Formula & Space group & Case & Theory & Remark & Result \\
\hline
ZnTe & F$\bar{4}$3m, cubic & Zn vacancy (V$_{Zn}$) diffusion, ion charge: 2, path: the easiest & ML-r2SCAN+rVV10 on a learned potential's paths & - & migration energy 1.27 eV \\
NiSc$_2$Ba$_2$Te$_2$O$_{12}$ & R$\bar{3}$, rhombohedral & - & ML-r2SCAN+U & - & average electron effective mass 1.12 m0 \\
a-Ge$_2$Sb$_{11}$Te$_{11}$S$_{76}$ & - & - & ML-r2SCAN with HSE06's shift & a learned potential made the glass; this method failed a lab check & predicted Tauc band gap 1.47 eV \\
Y4Ge2C & Cmce & - & ML-r²SCAN & - & plasma frequency 0.89 eV \\
Y3AlIn2Au & P3m1 & (11-22) surface & an ML model of the study of adsorption in HSE06 (starting from r2SCAN's structures) & - & HSE06 adsorption energy of OH -2.18 eV \\
Sc3Al2B & Pn-3m & - & ML-r2SCAN, quasi-harmonic to first order & - & mean linear thermal expansion coefficient at 300 K from r2SCAN 9.6 ×10⁻⁶ K⁻¹ \\
Al$_3$KAs$_2$Te$_2$ & P$\bar{4}$m2, tetragonal & (001) surface plane, from the bulk band edges & ML-r2SCAN+rVV10 & - & ionization potential 2.01 eV \\
Cu$_2$CaO$_2$ & I4$_1$/amd, tetragonal & H$_{i}$ & ML-r2SCAN with HSE06 band edges & further charges may be stable & (-1/0) acceptor level above the valence band 2.02 eV \\